Surrogate-model predictions

Crystal	Theory	Remark	Result
Zr(10-11) (P6_3/mmc)/TiN(100) (Fm-3m) interface	ML-predicted r2SCAN+rVV10	-	ideal work of separation (W_sep) 3.47 J/m^2
C(0001) (P6_3/mmc)/SrCl2(111) (Fm-3m) interface	ML-predicted r2SCAN+rVV10	this method failed a lab check: work of separation	ideal work of separation (W_sep) 0.05 J/m^2
LaCuOS(101) (P4/nmm)/BaMg2P2(0001) (P-3m1) interface	ML-predicted r2SCAN+rVV10	-	ideal work of separation (W_sep) 1.02 J/m^2
P-6m2 MoP(0001) on P63/mmc MoSe2(0001)	ML-predicted r2SCAN+rVV10	this method failed a lab check: work of separation	ideal work of separation (W_sep) 2.14 J/m^2
Nb4N5(100) (I4/m)/Cr3Si(100) (Pm-3n) interface	ML-predicted r2SCAN+rVV10	-	ideal work of separation (W_sep) 3.2 J/m^2
Na(110) on top of rock salt-type ZrN(110)	ML-predicted r2SCAN+rVV10	this method has passed no lab check, and failed one on pairs that react	separation work 1.24 J/m^2
TaN(11-20) (P-6m2)/TeO3(0001) (R-3c) interface	ML-predicted r2SCAN+rVV10	this method failed a lab check: work of separation	ideal work of separation (W_sep) 6.68 J/m^2
Fm-3m VN(100) on C2/c SrAl4O7(100)	ML-predicted r2SCAN+rVV10	this method failed a lab check: work of separation	ideal work of separation (W_sep) 0.78 J/m^2
SrSn(001) (Cmcm)/MoP(10-11) (P-6m2) interface	ML-predicted r2SCAN+rVV10	-	ideal work of separation (W_sep) 1.8 J/m^2
Mg2Si(111) (Fm-3m)/Ga2Se3(010) (Cc) interface	ML-predicted r2SCAN+rVV10	-	ideal work of separation (W_sep) 0.86 J/m^2
TiB2(0001) (P6/mmm)/ZrO2(001) (P4_2/nmc) interface	ML-predicted r2SCAN+rVV10	this method failed a lab check: work of separation	ideal work of separation (W_sep) 3.5 J/m^2
NbIr3(110) (Pm-3m)/Nb(110) (Im-3m) interface	ML-predicted r2SCAN+rVV10	-	ideal work of separation (W_sep) 5.74 J/m^2
HgIn(10-14) (R-3m)/Co2Al9(001) (P2_1/c) interface	ML-predicted r2SCAN+rVV10	-	ideal work of separation (W_sep) 1.74 J/m^2
Ta2GaC(0001) (P6_3/mmc)/Li2O(111) (Fm-3m) interface	ML-predicted r2SCAN+rVV10	this method failed a lab check: work of separation	ideal work of separation (W_sep) 2.07 J/m^2
Ta(100) (Im-3m)/ThCl4(101) (I4_1/amd) interface	ML-predicted r2SCAN+rVV10	this method failed a lab check: work of separation	ideal work of separation (W_sep) 1.01 J/m^2
Au(111) on Zr-ended CaZrO3(010) (orthorhombic perovskite structure)	ML-predicted r2SCAN+rVV10	this method failed a lab check: a work of adhesion's change between two substrates	separation work 1 J/m^2
NiMnSb(100) (F-43m)/InGaO3(11-20) (P6_3/mmc) interface	ML-predicted r2SCAN+rVV10	this method failed a lab check: work of separation	ideal work of separation (W_sep) 2.29 J/m^2
TiN(100) (Fm-3m)/VH2(110) (Fm-3m) interface	ML-predicted r2SCAN+rVV10	-	ideal work of separation (W_sep) 2.08 J/m^2
Mo(100) (Im-3m)/Ni3C(10-14) (R-3c) interface	ML-predicted r2SCAN+rVV10	-	ideal work of separation (W_sep) 4.99 J/m^2
NaInS2(10-11) (R-3m)/MgCN2(11-20) (R-3m) interface	ML-predicted r2SCAN+rVV10	-	ideal work of separation (W_sep) 0.43 J/m^2
Zn(0001) (P6_3/mmc)/ScB12(111) (Fm-3m) interface	ML-predicted r2SCAN+rVV10	-	ideal work of separation (W_sep) 2.46 J/m^2
Ru(0001) (P6_3/mmc)/PdCu3(110) (Pm-3m) interface	ML-predicted r2SCAN+rVV10	-	ideal work of separation (W_sep) 3.71 J/m^2
La(001) on top of fluorite-type CoSi2(110)	ML-predicted r2SCAN+rVV10	this method has passed no lab check, and failed one on pairs that react	separation work 3.06 J/m^2
ZrB12(111) (Fm-3m)/TiO2(101) (I4_1/amd) interface	ML-predicted r2SCAN+rVV10	this method failed a lab check: work of separation	ideal work of separation (W_sep) 1.64 J/m^2
R-3m CuFeO2(01-12) on R-3m CuRhO2(01-12)	ML-predicted r2SCAN+rVV10	-	ideal work of separation (W_sep) 2.52 J/m^2
Cr2AlC(0001) (P6_3/mmc)/CuAu(001) (P4/mmm) interface	ML-predicted r2SCAN+rVV10	-	ideal work of separation (W_sep) 3.94 J/m^2
Al(111) on V-ended V3Si(111) (A15 structure)	ML-predicted r2SCAN+rVV10	this method has passed no lab check, and failed one on pairs that react	separation work 3.42 J/m^2
P6/mmm ThIr5(11-21) on Fm-3m Cu(111)	ML-predicted r2SCAN+rVV10	-	ideal work of separation (W_sep) 3.76 J/m^2
ScGe(010) (Cmcm)/CuS(0001) (P6_3/mmc) interface	ML-predicted r2SCAN+rVV10	-	ideal work of separation (W_sep) 2.17 J/m^2
I4/mmm In(001) on Pm-3m PdCu3(111)	ML-predicted r2SCAN+rVV10	-	ideal work of separation (W_sep) 2.29 J/m^2
Ru(0001) (P6_3/mmc)/LuRh2(111) (Fd-3m) interface	ML-predicted r2SCAN+rVV10	-	ideal work of separation (W_sep) 4.87 J/m^2
Ag2F(10-10) (P-3m1)/IrO2(101) (P4_2/mnm) interface	ML-predicted r2SCAN+rVV10	-	ideal work of separation (W_sep) 1.43 J/m^2